Values estimated by a neural network for materials that may not exist:

ML-r2SCAN+rVV10 with HSE06 band edges run on P6/mmm TiB2(0001) on P-3m1 BaMg2Sb2(10-11) (remark: this method failed a lab check) finished: Schottky barrier to the conduction band = 0.16 eV
ML-HSE06 run on C9H10BrO12Pr in P-1, #2 (remark: 4f levels left out) finished: predicted VBM–CBM gap = 3.69 eV
ML-r2SCAN run on Ba2ScGaSnO3 in P4/nmm finished: predicted VBM–CBM gap = 0.00 eV
ML-r2SCAN run on TiCrSrO6 in P-1, #2 finished: modulus of elasticity in shear = 34.1 GPa